Estimated by a model fitted to DFT

Calculations on I4/mmm NbGa3(001) on R-3m MoB2(10-14) with surrogate r²SCAN+rVV10 yield an ideal work of separation of 3.15 J/m².

Calculations on Ca₄Bi₂O(001) on BAs(100) with surrogate r²SCAN+rVV10 yield an ideal work of separation of 1.16 J/m².